Estimates from a network trained on simulations for known or invented materials (not simulated directly).

Compound	Space group	Method	Daylight through a 10 nm film [%]
Ca2LaMg3GaNi8P3	C2/m, no. 12	ML-r²SCAN	32
TiRuNiPt	Pmmm	ML-r²SCAN	7.7
SiZr7	P-43m, no. 215	ML-r²SCAN	21
Sc2Rh4PdTi	Cm	ML-r²SCAN	18
CaSnZnAl	R3m, no. 160	ML-r²SCAN	19
Cs2Zr18Fe3Sn6	P-62m, no. 189	ML-r²SCAN	26
Y8As4Sb3Se	R-3m, no. 166	ML-r2SCAN+rVV10	42
La2Ir2In	Imm2	ML-r²SCAN	27
V3Mo2B6	R3m, no. 160	ML-r²SCAN	23
ordered LaMg0.5Zn1.5Ga2	P-4m2, no. 115	ML-r²SCAN	19
CaPd2Sb3	Pmc21	ML-r2SCAN+rVV10	26
Pu4GeTeSe2	P2/m	ML-r2SCAN+rVV10	45
Be3Nb18CuSn2	Pm-3	ML-r²SCAN	18
Sr3Pd4In4	Immm, no. 71	ML-r²SCAN	37
TiCe2Si6	C222, no. 21	ML-r²SCAN	21
Y2Al2Ga4Pt	P4/mmm, no. 123	ML-r²SCAN	18